Estimated by a model fitted to DFT

Crystal  Method  Remark  Result
Cmcm BaPd(010) on P41212 SiO2(001)  surrogate r2SCAN+rVV10  this method failed a lab check: work of separation  work of interfacial separation 2.08 J m-2
Zr5Ge3(0001) on top of Th2N2Te(101)  surrogate r2SCAN+rVV10  this method failed a lab check: work of separation  work of interfacial separation 1.91 J m-2
Nb2C(100) on top of trigonal Pr2O3(0001)  surrogate r2SCAN+rVV10  this method failed a lab check: work of separation  work of interfacial separation 1.85 J m-2
R-3m RbLaS2(0001) on Fm-3m PbSe(111)  surrogate r2SCAN+rVV10  -  work of interfacial separation 0.83 J m-2
BaCu2S2(100) on top of LaOF(101)  surrogate r2SCAN+rVV10  -  work of interfacial separation 0.93 J m-2
ZrSi2(021) on top of BaSnF6(11-20)  surrogate r2SCAN+rVV10  this method failed a lab check: work of separation  work of interfacial separation 0.58 J m-2
Au(110) on top of CdP2(100)  surrogate r2SCAN+rVV10  this method failed a lab check: work of separation  work of interfacial separation 1.46 J m-2
Ni(111) on RhSi(001) (FeSi structure)  surrogate r2SCAN+rVV10  this method has passed no lab check, and failed one on pairs that react  work of separation (WoS) 3.64 J m-2
NbGa3(001) on top of Cr3C2(100)  surrogate r2SCAN+rVV10  -  work of interfacial separation 3.98 J m-2
Ni2Si(001) on top of Ta3N5(001)  surrogate r2SCAN+rVV10  this method failed a lab check: work of separation  work of interfacial separation 2.57 J m-2
P21/m MoTe2(001) on Cmcm NiB(010)  surrogate r2SCAN+rVV10  -  work of interfacial separation 0.82 J m-2
Hf2Ge(112) on top of YAg(110)  surrogate r2SCAN+rVV10  -  work of interfacial separation 2.79 J m-2
tetragonal MoO2(101) on top of SrMg2Sb2(0001)  surrogate r2SCAN+rVV10  this method failed a lab check: work of separation  work of interfacial separation 1.34 J m-2
PtSe2(0001) on top of Nb3Pt(111)  surrogate r2SCAN+rVV10  -  work of interfacial separation 2.7 J m-2
hexagonal ZnS(0001)A on top of ThO2(111)  surrogate r2SCAN+rVV10  -  work of interfacial separation 0.31 J m-2
C2/m Ti8Se3(20-1) on I4/mmm Pt2Si(101)  surrogate r2SCAN+rVV10  -  work of interfacial separation 4.26 J m-2
Fm-3m BaF2(110) on Fm-3m LiBr(110)  surrogate r2SCAN+rVV10  -  work of interfacial separation 0.63 J m-2
CaTe(100) on top of MgTe2(100)  surrogate r2SCAN+rVV10  -  work of interfacial separation 0.31 J m-2
Cmcm ZrSi(001) on Cmcm Ta3N5(001)  surrogate r2SCAN+rVV10  this method failed a lab check: work of separation  work of interfacial separation 3.28 J m-2
Ta(110) on top of HfB12(100)  surrogate r2SCAN+rVV10  -  work of interfacial separation 5.49 J m-2
Pd3Te2(110) on top of Ba2ZnN2(101)  surrogate r2SCAN+rVV10  this method failed a lab check: work of separation  work of interfacial separation 1.24 J m-2
ScB12(111) on top of CaAl4O7(100)  surrogate r2SCAN+rVV10  this method failed a lab check: work of separation  work of interfacial separation 1.41 J m-2
P63/mmc Pt2B(0001) on Amm2 BaTiO3(010)  surrogate r2SCAN+rVV10  this method failed a lab check: work of separation  work of interfacial separation 1.29 J m-2
PtTe2(0001) on top of LaH2(110)  surrogate r2SCAN+rVV10  -  work of interfacial separation 1.15 J m-2